| Crystal | Space group | Theory | Result |
|---|---|---|---|
| monoclinic Hf$_6$O$_2$N$_5$ | C2/m | ML-r²SCAN, quasi-harmonic to first order | direction-averaged linear expansion coefficient α$_L$(300 K) computed with the r2SCAN functional 6.2 ppm/K |
| orthorhombic NiCo$_3$La$_4$ | Pmm2 | ML-r²SCAN, quasi-harmonic to first order | direction-averaged linear expansion coefficient α$_L$(300 K) computed with the r2SCAN functional 11.3 ppm/K |
| triclinic Al$_3$Nb$_5$Ta$_{10}$Hf$_3$O$_{48}$ | P$\bar{1}$ | ML-r²SCAN, quasi-harmonic to first order | direction-averaged linear expansion coefficient α$_L$(300 K) computed with the r2SCAN functional 3.7 ppm/K |
| tetragonal PtTi$_2$CaN | I4/mcm | ML-r²SCAN, quasi-harmonic to first order | direction-averaged linear expansion coefficient α$_L$(300 K) computed with the r2SCAN functional 8.4 ppm/K |
| monoclinic As$_5$Te$_4$ | C2/m | ML-r2SCAN | orientation-averaged linear expansion coefficient α(300 K) 19.1 ppm/K |
| hexagonal SiW$_7$ | P6$_3$/mmc | ML-r2SCAN | orientation-averaged linear expansion coefficient α(300 K) 5.0 ppm/K |
| monoclinic Na$_2$K$_2$B$_{10}$O$_{17}$ | C2/c | ML-r²SCAN+rVV10, quasi-harmonic to first order | direction-averaged linear expansion coefficient α$_L$(300 K) computed with the r2SCAN functional 12.6 ppm/K |
| Y2Ru3Ir | R-3m | ML-r²SCAN, quasi-harmonic to first order | direction-averaged linear expansion coefficient α$_L$(300 K) computed with the r2SCAN functional 7.6 ppm/K |
| orthorhombic Zn$_3$Y$_6$Cu$_2$Si$_2$ | Pmma | ML-r²SCAN, quasi-harmonic to first order | direction-averaged linear expansion coefficient α$_L$(300 K) computed with the r2SCAN functional 12.7 ppm/K |
| trigonal Co$_{18}$CaRb$_7$As$_{26}$ | P312 | ML-r²SCAN, quasi-harmonic to first order | direction-averaged linear expansion coefficient α$_L$(300 K) computed with the r2SCAN functional 13.1 ppm/K |
| orthorhombic Au$_3$Al$_9$Ti$_2$Hf$_4$Dy | P2$_1$2$_1$2$_1$ | ML-r²SCAN, quasi-harmonic to first order | direction-averaged linear expansion coefficient α$_L$(300 K) computed with the r2SCAN functional 9.5 ppm/K |
| PrCrGe3 | P63/mmc | ML-r²SCAN, quasi-harmonic to first order | direction-averaged linear expansion coefficient α$_L$(300 K) computed with the r2SCAN functional 15.0 ppm/K |
| BaAgB3S6 | Cc | ML-r²SCAN+rVV10, quasi-harmonic to first order | direction-averaged linear expansion coefficient α$_L$(300 K) computed with the r2SCAN functional 14.6 ppm/K |
| cubic NbTl$_3$Se$_4$ | I$\bar{4}$3m | ML-r²SCAN, quasi-harmonic to first order | direction-averaged linear expansion coefficient α$_L$(300 K) computed with the r2SCAN functional 22.4 ppm/K |
| rhombohedral Zr$_5$Ge$_3$N$_2$ | R$\bar{3}$m | ML-r²SCAN, quasi-harmonic to first order | direction-averaged linear expansion coefficient α$_L$(300 K) computed with the r2SCAN functional 9.1 ppm/K |
| cubic Al$_4$SrCu | F$\bar{4}$3m | ML-r²SCAN, quasi-harmonic to first order | direction-averaged linear expansion coefficient α$_L$(300 K) computed with the r2SCAN functional 18.4 ppm/K |